Ge2HgN (Cmcm) by ML-r2SCAN, quasi-harmonic to first order => r²SCAN orientation-averaged coefficient of linear thermal expansion at 300 K 15.5 ppm/°C
trigonal intermetallic V4RuMo4 (No. 157) by ML-DFT (r2SCAN) => bulk modulus K 251 GPa
hexagonal intermetallic ScMnAl (No. 189) by ML-DFT (r2SCAN) => electron-phonon resistivity at 300 K 81 μΩ cm
(Yb,Ca)Ox-inserted amorphous SiO2/HfO2 at a cation dose of 3.6×10¹⁴ cm⁻² (50% Yb, 50% Ca) by ML-DFT (r2SCAN) (remark: a learned potential made the glass; this method failed a lab check; the HfO2 is largely crystalline) => ΔVT -0.607 V
interface of CdMgTe (Cd fraction 0.1875) with HgMgTe (Hg fraction 0.4375) grown on Hg0.1875Zn0.25Cd0.4375Mg0.125Te(001) by ML-HSE06 + spin-orbit coupling (remark: this method failed a lab check) => band offset CBM(second layer) − CBM(first layer) -0.86 eV
Al(111) on BaO(110) (rock salt structure) by ML-r2SCAN+rVV10 (remark: this method failed a lab check) => work of separation 1.38 J/m²
P63/mmc Mo2GaC(0001) on Fm-3m GeTe(110), fit 4 by ML-r2SCAN+rVV10 with HSE06 band edges (remark: this method failed a lab check) => n-type SBH 0.18 eV
orthorhombic MgTiN2 (magnesium titanium nitride) (No. 26) by ML-hybrid DFT (HSE06) => predicted band gap 2.62 eV
rhombohedral Ga2Ge2TeSe (No. 160) by ML-r2SCAN+rVV10 (remark: without LO-TO splitting) => highest Γ-point phonon frequency 293 cm-1
Ta host with Ru solute at T = 600 K by ML-DFT (r2SCAN) => ΔG_seg (bulk → GB) -0.44 eV
crystalline Ir3Ru on amorphous hafnium oxide by ML-DFT (r2SCAN) (remark: a learned potential made the glass) => work of separation W_sep without relaxation 1.47 J/m²
δ-Ni2Si (100)/trigonal silica (01-11) stack by ML-r2SCAN+rVV10 (remark: this method failed a lab check) => work of separation 1.64 J/m²
Mg7ScIn4N20 (P1), (1-10) surface by ML-r2SCAN+U+rVV10 => IP 4.22 eV
1L gallium(II) sulfide contacted by zirconium carbide (100) by ML-r2SCAN+rVV10 => ideal work of separation (unrelaxed) 0.50 J/m²
1L gallium selenide contacted by iridium (111) by ML-r2SCAN+rVV10 with HSE06 band edges (remark: this method failed a lab check) => n-type SBH 1.01 eV
Im-3m Na(110) on R-3m RbYS2(10-14) by ML-r2SCAN+rVV10 (remark: this method failed a lab check) => work of separation 0.34 J/m²
amorphous Ti66Nb34 oxide by ML-r2SCAN with HSE06's shift (remark: a learned potential made the glass; this method failed a lab check) => predicted Tauc bandgap Eg 4.04 eV
monoclinic C7H14BiNO2S2 (No. 4) by ML-DFT (r2SCAN) => direction-averaged coefficient of linear thermal expansion (CLTE) at 300 K 24.4 ppm/°C
rhombohedral sodium indate (No. 166), Ga_In by an ML model of the study of a defect (r2SCAN, against HSE06's band edges, with one trapped carrier's self-interaction removed) (remark: further charges may be stable) => defect formation energy at mid-gap under the most favorable growth conditions 0.19 eV
orthorhombic SrMg3O4 (strontium magnesium oxide) (No. 51), (010) surface, from the bulk band edges by ML-hybrid DFT (HSE06) => IP 4.91 eV
rhombohedral Ba3CaBi5Sb2 (barium calcium bismuth antimonide) (No. 167), (01-12) surface by ML-r2SCAN+rVV10 => workfunction 3.52 eV
cubic strontium oxide (100)/trigonal silicon nitride (10-10) stack by ML-r2SCAN+rVV10 (remark: this method failed a lab check) => work of separation 2.26 J/m²
bcc molybdenum (111) on top of cubic rubidium fluoride (100) by ML-r2SCAN+rVV10 with HSE06 band edges (remark: this method failed a lab check) => n-type SBH 1.38 eV
rhombohedral intermetallic AcMg3Bi3(0001) surface (No. 148) by ML-r2SCAN+rVV10 => IP 4.20 eV